Surrogate-model predictions for known or invented materials (not first-principles results)

[ML-r2SCAN+U] FeHg4B3Rh4O16 (Imma), (001) facet: IP = 5.49 eV
[ML-r2SCAN] AlMnAu2 (Fm-3m): bulk elastic modulus = 136 GPa
[ML-r2SCAN] face-centered cubic Rh, dilute Mn impurity: dissolution energy from the elemental solute = -0.84 eV
[ML-r2SCAN] Fe2O3 (Pccn), neutral O vacancy, O-rich: formation energy E_f = 3.54 eV
[ML-r2SCAN] La3AlBr3 (Pm-3m): bulk elastic modulus = 43.9 GPa
[ML-r2SCAN] Ca2Rb2Si4O11 (P-1): formation energy per atom = -3.01 eV atom⁻¹
[ML-r2SCAN] amorphous FeScAl (atomic ratio Fe:Sc:Al = 69:24:7) (remark: a learned potential made the glass): mass density = 5.77 g cm⁻³
[ML-PBEsol] TiSc3H4S2 (Ibam): G-modulus = 67 GPa
[ML-r2SCAN] Cu4RhNb (F-43m): estimated band gap E_g = 0.00 eV
[ML-r2SCAN+rVV10] MoAg2O4 (Fddd), (011) facet: surface formation energy = 0.47 J/m²
[ML-HSE06 + SOC] Zn0.875Mg0.125S0.25Te0.75/In0.5Ga0.5P0.75Sb0.25 on AlP0.5Sb0.5(001) (remark: this method failed a lab check): band offset VBM(Zn0.875Mg0.125S0.25Te0.75) − VBM(In0.5Ga0.5P0.75Sb0.25) = -0.23 eV
[ML-r2SCAN+rVV10] bilayer V3SBr7 (remark: this method failed a lab check): ideal work of separation = 0.224 J/m²
[ML-r2SCAN] H32C19N4O5 (P1) (remark: without LO-TO splitting): highest Γ-point phonon frequency = 3337 cm-1
[ML-r2SCAN+rVV10] amorphous Si86La14 oxide (remark: a learned potential made the glass): formation energy per atom = -3.08 eV atom⁻¹
[ML-HSE06 + SOC] Ga0.8125Al0.1875Sb/Al0.6875In0.3125As on GaSb(001) (remark: this method failed a lab check): band offset CBM(In0.3125Al0.6875As) − CBM(Al0.1875Ga0.8125Sb) = -0.23 eV
[ML-r2SCAN] ScHo2LiSi2O8F2 (P-1): G-modulus = 64 GPa
[ML-r2SCAN] Rh2ZrY2 (P-3): Drude plasma frequency = 2.46 eV
[ML-r2SCAN] Lu2IBr5 (P4322): electronic part of the relative permittivity (ε_el) = 3.29
[ML-r2SCAN] amorphous Sr–B–O (35.3 at.% Sr, 11.8 at.% B and 52.9 at.% O) (remark: a learned potential made the glass): total dielectric constant (electronic + ionic) = 11.9
[ML-r2SCAN+rVV10] film of Sb (0001) on MgI2 (0001), lattice match 2 (remark: this method failed a lab check): work of separation W_sep = 0.20 J/m²
[ML-r2SCAN] amorphous CoTaB (atomic ratio Co:Ta:B = 68:17:15) (remark: a learned potential made the glass): mass density = 10.84 g cm⁻³
[ML-r2SCAN with HSE06 band edges] Cu3Se2 in contact with ZnSe (001) (remark: this method failed a lab check): n-type barrier height = 1.61 eV
[ML-r2SCAN] Ga3SiP2S3 (P1): lattice contribution to the thermal conductivity at 300 K (directional average, single isotope per element, r2SCAN + BTE) = 13.0 W m-1 K-1
[ML-r2SCAN+D3] amorphous GeSiTeSe (atomic ratio Ge:Si:Te:Se = 24:33:20:23) (remark: a learned potential made the glass): formation energy per atom = -0.04 eV atom⁻¹
[ML-r2SCAN] VCoSi in contact with H-terminated diamond (110): interfacial energy = 1.78 J/m²
[ML-r2SCAN] PtBa8N2 (C2/m), neutral nitrogen vacancy, μ_N at the N-rich limit: formation energy E_f = 1.68 eV
[ML-r2SCAN] CuZnCa (P-62m): Drude plasma frequency = 4.85 eV
[ML-r2SCAN+rVV10 with HSE06 band edges] CuAu(101) on Sr-ended SrHfO3(010) (orthorhombic perovskite structure): n-type barrier height = 3.04 eV
[ML-r2SCAN+rVV10] rock salt-type TaC (001) covered by Ir (001) (remark: this method failed a lab check): work of separation W_sep = 4.20 J/m²
[ML-HSE06 + SOC] MgS0.875Te0.125/In0.375Al0.125Ga0.5As on InP(001) (remark: this method failed a lab check): band offset CBM(In0.375Al0.125Ga0.5As) − CBM(MgS0.875Te0.125) = -0.94 eV
[ML-r2SCAN+U+rVV10] W2AlSc2O9 (I2_13): bulk elastic modulus = 193 GPa
[ML-HSE06] amorphous Si–Y–Al–O (20.1 at.% Si, 9.7 at.% Y, 6.1 at.% Al and 64 at.% O) (remark: a learned potential made the glass): estimated E_g including tail states = 5.78 eV